1. potassium strontium iodide (K6SrI8) (Fm-3m, cubic): ML-r²SCAN shear modulus G 6.0 GPa
2. tungsten dinitride (WN2) (P-6m2, hexagonal): ML-r²SCAN shear modulus G 242 GPa
3. Sc2O2ICl (P4mm, tetragonal): ML-r2SCAN+rVV10 shear modulus G 26.4 GPa
4. Mg3NiSn2Pd13 intermetallic (P4mm, tetragonal): ML-r²SCAN shear modulus G 49.0 GPa
5. Sb4S3 (P213): ML-r2SCAN+rVV10 shear modulus G 7.3 GPa
6. SrB3O5(OH) (P31m, trigonal): ML-r²SCAN shear modulus G 65 GPa
7. AlGa2P3 (P42/mnm): ML-r²SCAN shear modulus G 47.7 GPa
8. hafnium titanium manganese carbide (HfTi3Mn8C8) (P3m1, trigonal): ML-r²SCAN shear modulus G 121 GPa